Calculated results with some random noise added

m-HfO2, one Li atom in an interstitial position paired with a single Hf vacancy at nearest-neighbour distance by approximate HSE06 (remark: the host may rearrange around v_Hf(-2)) → association energy for v_Hf(-2) + Li_i(+1) → v_Hf–Li_i(-1) 3.38 eV